Predictions of a model fitted to DFT for possibly hypothetical materials (not first-principles results)

Crystal  Space group  Case  Theory  Migration barrier [eV]
Hf2SiN4  C2/c, monoclinic  Si diffusion via vacancies, ion charge: 1, path: the easiest  ML-HSE06 on a learned potential's paths  2.7
Ba16Sr7PtU8O48  I4/m  O migration by the vacancy mechanism, charge: 1, path: the easiest  ML-r2SCAN on a learned potential's paths  0.9
MgSb2H12  P-1  Mg migration by the interstitial mechanism, charge: 2, path: the easiest  ML-HSE06 on a learned potential's paths  0.8
CdGa2O4 (cadmium gallate)  Fd-3m, cubic  Cd diffusion via vacancies, ion charge: 2, path: the easiest  ML-r2SCAN on a learned potential's paths  0.6
C14H12N2O  P-1, triclinic  O diffusion via vacancies, ion charge: -2, path: the easiest  ML-HSE06 on a learned potential's paths  1.3
Sr3IrO6  R-3, rhombohedral  O diffusion via vacancies, ion charge: -2, path: the easiest  ML-r2SCAN on a learned potential's paths  1.3
Mg2Ta6O15(TeO3)2  C2/m, monoclinic  Mg diffusion via vacancies, ion charge: 2, path: the easiest  ML-HSE06 on a learned potential's paths  2.5
Ti4Si2Ni3O15  R-3m, rhombohedral  O diffusion via vacancies, ion charge: -2, path: the easiest  ML-HSE06 on a learned potential's paths  0.9
monoclinic nickel tungstate  -  Ni diffusion via vacancies, ion charge: 2, path: the easiest  ML-r2SCAN on a learned potential's paths  1.9
ZnCd3Te4  P-43m  Cd migration by the vacancy mechanism, charge: 2, path: the easiest  ML-HSE06 on a learned potential's paths  1.1
Hf3PtCu2  P-3m1, trigonal  Cu diffusion via vacancies, path: the easiest  ML-r2SCAN on a learned potential's paths  1.0
Ge(SeO3)2  Pa-3, cubic  O diffusion via vacancies, ion charge: -2, path: the easiest  ML-r2SCAN on a learned potential's paths  0.8